crystal & space group & case & functional & remark & result \\
\hline
MnSi$_3$ on a ZrO$_2$ substrate & - & - & ML-r²SCAN & a learned potential made the glass & unrelaxed W$_{sep}$ 1.74 J m-2 \\
monoclinic In$_2$P$_2$S$_6$ & Pc, #7 & - & ML-r²SCAN+rVV10 & - & formation enthalpy -0.41 eV atom⁻¹ \\
triclinic Ca$_2$HfZrH$_4$S$_{10}$ & P1, #1 & - & ML-r²SCAN & - & r2SCAN electronic dielectric constant 5.10 \\
hexagonal CuTa$_3$O$_8$ & P$\bar{6}$2m, #189 & (10$\bar{1}$0)-oriented surface & ML-r²SCAN+rVV10 & - & E$_{surf}$ 1.33 J m-2 \\
monoclinic Fr$_3$RbB$_4$F$_{16}$ & C2, #5 & F interstitial, in the growth that favours it most & ML-r²SCAN with HSE06 band edges & further charges may be stable & defect formation energy E^f for a mid-gap Fermi level -0.08 eV \\
orthorhombic Rb$_2$As$_2$P & Fmmm, #69 & (0 0 1)-oriented surface & ML-r²SCAN+rVV10 & - & E$_{surf}$ 0.27 J m-2 \\
rhombohedral Sb & R$\bar{3}$m, #166 & dilute Ag dopant & ML-r²SCAN+rVV10 & - & impurity solution energy relative to its pure element 0.87 eV \\
TaRh$_3$ contact on ZnS(001) & - & - & ML-r²SCAN with HSE06 band edges & this method failed a lab check & barrier height Φ$_{Bn}$ 1.11 eV \\
SrCdHf2O6 & P42/nmc & - & ML-r²SCAN & - & hole eff. mass 2.11 m0 \\
cubic TlAu$_3$F$_{10}$ & Fm$\bar{3}$m, #225 & - & ML-DD-r²SCANH with spin-orbit coupling & - & predicted band gap 4.44 eV \\
tetragonal Be$_2$Si$_9$Se$_{20}$ & I$\bar{4}$2m, #121 & (1 1 2)-oriented surface & ML-r²SCAN & - & ionisation energy 5.80 eV \\
monoclinic La$_3$CSe$_2$ & C2/c, #15 & (1 1 0)-oriented surface & ML-r²SCAN+rVV10 & - & work function Φ 2.70 eV \\